Surrogate-model predictions

When hexagonal Ti3Se4(11-20) grown on trigonal Ni2In3(10-10) is calculated with surrogate r²SCAN+rVV10, the work of separation per unit area is 1.02 J/m². When a Fe(110) coating on Ta2B(101) is calculated with surrogate r²SCAN+rVV10 (remark: this method has passed no lab check, and failed one on pairs that react), the interface separation energy is 4.78 J/m². When CuZn(110) on CoSi(001) (FeSi structure) is calculated with surrogate r²SCAN+rVV10 (remark: this method has passed no lab check, and failed one on pairs that react), the interface separation energy is 2.99 J/m². We ran surrogate r²SCAN+rVV10 on Pnma PdGe(011) on Im-3m Fe(110) and found that its work of separation per unit area is 2.89 J/m². We ran surrogate r²SCAN+rVV10 on monoclinic TaSb2(001) grown on orthorhombic Na2PtO2(001) (remark: this method failed a lab check: work of separation) and found that its work of separation per unit area is 1.03 J/m². We ran surrogate r²SCAN+rVV10 on cubic LaCd(110) grown on hexagonal GaN(11-20) (remark: this method failed a lab check: work of separation) and found that its work of separation per unit area is 1.98 J/m². When cubic TbHg(111) grown on orthorhombic CsS(010) is calculated with surrogate r²SCAN+rVV10 (remark: this method failed a lab check: work of separation), the work of separation per unit area is 1.85 J/m². When cubic TiRu(100) grown on rhombohedral Ti8C5(01-12) is calculated with surrogate r²SCAN+rVV10, the work of separation per unit area is 5.66 J/m². We ran surrogate r²SCAN+rVV10 on R-3m PtTe(0001) on Pnma LaYO3(110) (remark: this method failed a lab check: work of separation) and found that its work of separation per unit area is 0.5 J/m². We ran surrogate r²SCAN+rVV10 on hexagonal Re(0001) grown on hexagonal CdS(0001)A (remark: this method failed a lab check: work of separation) and found that its work of separation per unit area is 1.99 J/m². When a Ta(110) coating on quartz-type SiO2(0001) is calculated with surrogate r²SCAN+rVV10 (remark: this method failed a lab check: a work of adhesion's change between two substrates), the interface separation energy is 0.24 J/m². We ran surrogate r²SCAN+rVV10 on trigonal SrZn2P2(10-11) grown on monoclinic GaTe(20-1) and found that its work of separation per unit area is 0.3 J/m². We ran surrogate r²SCAN+rVV10 on P6222 NbSi2(0001) on P63/mmc Er(0001) and found that its work of separation per unit area is 3.3 J/m². We ran surrogate r²SCAN+rVV10 on cubic ScPd3(100) grown on cubic Fe4N(111) and found that its work of separation per unit area is 3.64 J/m². We ran surrogate r²SCAN+rVV10 on P4/mmm CoPt(001) on P63mc AlN(10-10) (remark: this method failed a lab check: work of separation) and found that its work of separation per unit area is 2.59 J/m². When hexagonal SrCuAs(10-10) grown on cubic ZnGa2O4(100) is calculated with surrogate r²SCAN+rVV10, the work of separation per unit area is 1.82 J/m². We ran surrogate r²SCAN+rVV10 on C2/c ZnSiO3(100) on R3m InSe(0001) and found that its work of separation per unit area is 0.41 J/m². We ran surrogate r²SCAN+rVV10 on cubic TiC(100) grown on trigonal Te(10-10) (remark: this method failed a lab check: work of separation) and found that its work of separation per unit area is 0.55 J/m². We ran surrogate r²SCAN+rVV10 on pyrochlore Ca2Ta2O7(100) grown on cubic SrTe(100) and found that its work of separation per unit area is 0.63 J/m². When Fm-3m LaS(100) on P3121 BaZnO2(01-12) is calculated with surrogate r²SCAN+rVV10 (remark: this method failed a lab check: work of separation), the work of separation per unit area is 1.45 J/m². We ran surrogate r²SCAN+rVV10 on Ccce AuSn4(001) on R-3m Bi4Se3(0001) and found that its work of separation per unit area is 0.48 J/m². When tetragonal TiAl(101) grown on monoclinic LaTaO4(001) is calculated with surrogate r²SCAN+rVV10 (remark: this method failed a lab check: work of separation), the work of separation per unit area is 1.27 J/m². When Fd-3m LaMg2(111) on Pm-3m TaIr3(111) is calculated with surrogate r²SCAN+rVV10, the work of separation per unit area is 3.36 J/m². When cubic TiRu(110) grown on orthorhombic ScGe(010) is calculated with surrogate r²SCAN+rVV10, the work of separation per unit area is 2.89 J/m². When Pm-3m KMgH3(110) on Pnma NdScO3(100) is calculated with surrogate r²SCAN+rVV10, the work of separation per unit area is 1.96 J/m². We ran surrogate r²SCAN+rVV10 on cubic Pd13Te3(100) grown on cubic AlSb(100) (remark: this method failed a lab check: work of separation) and found that its work of separation per unit area is 2.82 J/m². When δ-Ni2Si(101) grown on AlB2-type ThNi2(0001) is calculated with surrogate r²SCAN+rVV10, the work of separation per unit area is 4.28 J/m². When Pm-3m SrTl(110) on P42/mnm TaO2(101) is calculated with surrogate r²SCAN+rVV10, the work of separation per unit area is 1.22 J/m². We ran surrogate r²SCAN+rVV10 on pyrochlore Bi2Ru2O7(110) grown on cubic TiNiSn(110) (remark: this method failed a lab check: work of separation) and found that its work of separation per unit area is 3.17 J/m². When trigonal CaO2H2(0001) grown on tetragonal HfO2(001) is calculated with surrogate r²SCAN+rVV10, the work of separation per unit area is 0.48 J/m². We ran surrogate r²SCAN+rVV10 on Pm-3m TmAu(110) on Pnma LaYO3(100) (remark: this method failed a lab check: work of separation) and found that its work of separation per unit area is 1.78 J/m². When α-SrUO4(01-12) grown on trigonal BaZnO2(10-10) is calculated with surrogate r²SCAN+rVV10, the work of separation per unit area is 1.12 J/m².